Task: estimate the ML-r2SCAN+U result for Cs2RbEuI6 in P-42m.
Answer: TCW -18 K

Task: estimate the ML-r2SCAN+rVV10 result for Pm-3m Ti3AlC(100) on Pnma YScO3(001).
Answer: interface dipole barrier 1.70 eV

Q: What does ML-HSE give for triclinic C16H16O5S in P-1?
A: The estimated minimum direct band gap is 3.89 eV.

Q: What does ML-r2SCAN and HSE06 give for triclinic PtAsF6 in P-1?
A: The maximum IR mode intensity is 719 km/mol.